Estimated by a model fitted to DFT

a film of P6₃/mmc Os(10-11) on Fd-3m C(110) was studied in ML-estimated r2SCAN+rVV10 (remark: this method failed a lab check: work of separation), where its separation work equals 5.38 J/m^2. a film of Pm-3m Fe₄N(100) on R-3m Bi(0001) was studied in ML-estimated r2SCAN+rVV10, where its separation work equals 1.76 J/m^2. Within ML-estimated r2SCAN+rVV10, a film of Pm-3m ErMg(110) on C2/c Y₂MoO₆(010) (remark: this method failed a lab check: work of separation) is found to have a separation work of 2.81 J/m^2. a film of Pm-3m TbZn(111) on P4/nmm ZrSiS(001) was studied in ML-estimated r2SCAN+rVV10, where its separation work equals 1.87 J/m^2. Within ML-estimated r2SCAN+rVV10, a film of Fm-3m PbSe(100) on I-4 ZnIn₂Te₄(100) is found to have a separation work of 0.25 J/m^2. Pbcn FeAl3Si2(001) on Pa-3 RuSe2(100) was studied in ML-estimated r2SCAN+rVV10 (remark: this method failed a lab check: work of separation), where its separation work equals 2.23 J/m^2. a film of Im-3m Nb(110) on Pnma TiB(001) was studied in ML-estimated r2SCAN+rVV10, where its separation work equals 4.65 J/m^2. R-3m RbSmS2(0001) on P4/nmm PbBrF(001) was studied in ML-estimated r2SCAN+rVV10, where its separation work equals 0.2 J/m^2. Within ML-estimated r2SCAN+rVV10, Fm-3m NbN(100) on P6/mmm ThIr5(10-10) is found to have a separation work of 3.41 J/m^2. a film of Pm-3m YAg(110) on Fm-3m Co(110) was studied in ML-estimated r2SCAN+rVV10, where its separation work equals 3.59 J/m^2. a film of I4/mmm TiGa₃(112) on R-3c CaCO₃(10-14) was studied in ML-estimated r2SCAN+rVV10 (remark: this method failed a lab check: work of separation), where its separation work equals 0.66 J/m^2. a film of F-43m AlAs(111)B on P4mm BaTiO₃(100) was studied in ML-estimated r2SCAN+rVV10, where its separation work equals 1.87 J/m^2.